Surrogate-model predictions

crystal	theory	remark	work of separation [J/m²]
hexagonal Ti2InN(0001) deposited on orthorhombic VB(010)	surrogate r²SCAN+rVV10	-	5.7
SiO2(101) (I-42d) deposited on tetragonal ZnF2(101)	surrogate r²SCAN+rVV10	-	2.43
cubic AcH2(110) deposited on cubic Ir3Ge7(110)	surrogate r²SCAN+rVV10	-	2.03
cubic Cs2TeBr6(100) deposited on orthorhombic BaTiO3(100)	surrogate r²SCAN+rVV10	-	0.21
P42/mnm MgF2(110) on Cccm SrGa2Te4(110)	surrogate r²SCAN+rVV10	-	0.57
P4/nmm Ba2OTe(001) on Pnma Sb2S3(100)	surrogate r²SCAN+rVV10	-	0.31
tetragonal NbAs(001) deposited on cubic PbTe(100)	surrogate r²SCAN+rVV10	this method failed a lab check: work of separation	2.29
tetragonal VNi3(112) deposited on fcc Cu(100)	surrogate r²SCAN+rVV10	-	3.91
fergusonite NdNbO4(010) deposited on tetragonal ScPO4(110)	surrogate r²SCAN+rVV10	-	1.13
R-3m NaLuS2(10-14) on Fm-3m Li3Sb(110)	surrogate r²SCAN+rVV10	-	0.6
orthorhombic ZrSi(010) deposited on rhombohedral RbNdS2(10-11)	surrogate r²SCAN+rVV10	this method failed a lab check: work of separation	0.38
cubic VN(100) deposited on cubic BaSe(100)	surrogate r²SCAN+rVV10	this method failed a lab check: work of separation	0.66
tetragonal CdGeAs2(100) deposited on chalcopyrite MgGeP2(001)	surrogate r²SCAN+rVV10	-	1.64
antifluorite Ir2P(110) deposited on tetragonal FePt(001)	surrogate r²SCAN+rVV10	-	4.82
K(110) bonded to Ca-terminated CaTiO3(010) (orthorhombic perovskite type)	surrogate r²SCAN+rVV10	this method failed a lab check: a work of adhesion's change between two substrates	0.27
hexagonal Zr(0001) deposited on tetragonal Nb3B2(111)	surrogate r²SCAN+rVV10	-	4.43
P63/mmc Ho(0001) on Pm-3m SrTl(111)	surrogate r²SCAN+rVV10	-	1.82
Ni(111) bonded to SnO2-terminated BaSnO3(001) (cubic perovskite type)	surrogate r²SCAN+rVV10	this method failed a lab check: a work of adhesion's change between two substrates	2.02
Fm-3m InTe(111) on Fm-3m GdSb(100)	surrogate r²SCAN+rVV10	-	0.86
cubic HoTe(100) deposited on tetragonal BaMoO4(001)	surrogate r²SCAN+rVV10	this method failed a lab check: work of separation	0.77
fcc Al(111) deposited on 1T-PdTe2(0001)	surrogate r²SCAN+rVV10	-	1.03
paraelectric BaAl2O4(0001) deposited on rhombohedral Ga2O3(10-11)	surrogate r²SCAN+rVV10	-	2.41
Cu(111) bonded to Ca-terminated CaZrO3(010) (orthorhombic perovskite type)	surrogate r²SCAN+rVV10	this method failed a lab check: a work of adhesion's change between two substrates	1.14
tetragonal NbAs(103) deposited on AlB2-type YbSi2(11-21)	surrogate r²SCAN+rVV10	-	1.68